Formula & Symmetry & Case & Theory & Result \\
\hline
Y3Zr22Cu3Ge8C6 & Cmmm & - & ML-r2SCAN & reflectivity at 650 nm 47.4 % \\
Ba$_{6}$Sr$_{5}$O$_{15}$ & R32 & absolute temperature 300 K & ML-r2SCAN+U & isochoric heat capacity Cv 2.03 MJ/(m³ K) \\